# Values estimated by a neural network for known or invented materials (not calculations)

[ML-r2SCAN+rVV10] HoAuSn(110) with a tetragonal GeO2(100) overlayer, coincidence cell 2 (remark: this method failed a lab check): work of separation = 1.9 J/m²
[ML-r2SCAN+rVV10] monoclinic Ga2O3(100) with a Hf5Ge3(10-10) overlayer (remark: this method failed a lab check): work of separation = 2.4 J/m²
[ML-r2SCAN+rVV10] Si2N2O(010) with a LaH2(110) overlayer (remark: this method failed a lab check): work of separation = 2.3 J/m²
[ML-r2SCAN+rVV10] P63mc GaN(11-20) on P2/c ScTaO4(010), fit 3 (remark: this method failed a lab check): work of separation = 2.3 J/m²
[ML-r2SCAN+rVV10] Ca3WO6(10-1) with a KAlF4(001) overlayer (remark: this method failed a lab check): work of separation = 0.4 J/m²
[ML-r2SCAN+rVV10] RbHgF3(110) with a Cu3NbS4(110) overlayer (remark: this method failed a lab check): work of separation = 1.0 J/m²
[ML-r2SCAN+rVV10] Cu2O(110) with a RbSmS2(10-14) overlayer (remark: this method failed a lab check): work of separation = 1.3 J/m²
[ML-r2SCAN+rVV10] La2SiO5(100) with a SrZn2P2(10-11) overlayer (remark: this method failed a lab check): work of separation = 0.9 J/m²
[ML-r2SCAN+rVV10] I41/a ZrGeO4(001) on F-43m AlP(110) (remark: this method failed a lab check): work of separation = 1.0 J/m²
[ML-r2SCAN+rVV10] Fm-3m Pd(111) on Pnma LaBO3(101) (remark: this method failed a lab check): work of separation = 1.0 J/m²
[ML-r2SCAN+rVV10] PtP2(100) with a LaS(100) overlayer (remark: this method failed a lab check): work of separation = 2.0 J/m²
[ML-r2SCAN+rVV10] P4/mmm TiAlN2(001) [rock salt (100)] on I-42d CuGaS2(101) (remark: this method failed a lab check): work of separation = 1.4 J/m²
[ML-r2SCAN+rVV10] Fm-3m ThSe(100) on Fm-3m MgO(100) (remark: this method failed a lab check): work of separation = 0.5 J/m²
[ML-r2SCAN+rVV10] Cr2AlC(0001) with a Na(110) overlayer (remark: this method failed a lab check): work of separation = 1.5 J/m²
[ML-r2SCAN+rVV10] YCo5(10-10) with a Nb3Al2C(110) overlayer (remark: this method failed a lab check): work of separation = 4.2 J/m²
[ML-r2SCAN+rVV10] P42/mnm RuO2(110) on I-42d AgAlS2(101) (remark: this method failed a lab check): work of separation = 1.3 J/m²